Surrogate-model predictions

crystal  theory  remark  work of separation [J m⁻²]
calcium fluoride (110) deposited on ScAlN$_{2}$(110) [wurtzite (10-10)]  estimated r2SCAN+rVV10  -  1.4
chromium tetraboride (100) deposited on neodymium disulfide (010)  estimated r2SCAN+rVV10  this method failed a lab check: work of separation  2.6
P63/mmc Cd(10-10) on I41/amd Mo2N(100)  estimated r2SCAN+rVV10  -  2.1
SrNb$_{4}$O$_{6}$(001) deposited on wurtzite copper(I) iodide (10-10)  estimated r2SCAN+rVV10  this method failed a lab check: work of separation  0.8
LiTl(100) deposited on NbGa$_{3}$(001)  estimated r2SCAN+rVV10  -  1.7
indium(110) deposited on cadmium fluoride (111)  estimated r2SCAN+rVV10  this method failed a lab check: work of separation  0.5
Zr$_{2}$Ni(110) deposited on barium carbonate (100)  estimated r2SCAN+rVV10  this method failed a lab check: work of separation  1.3
F-43m TaRuSb(100) on Fm-3m CoO(100)  estimated r2SCAN+rVV10  -  1.6
Fd-3m LiGa(100) on Pm-3m LaPd3(111)  estimated r2SCAN+rVV10  -  2
Fm-3m Ir(111) on P43212 Y2Ge2O7(001)  estimated r2SCAN+rVV10  this method failed a lab check: work of separation  1.2
magnesium metavanadate (001) deposited on tetragonal germanium dioxide (101)  estimated r2SCAN+rVV10  -  1.5
barium ditelluride (112) deposited on cadmium oxide (100)  estimated r2SCAN+rVV10  -  0.8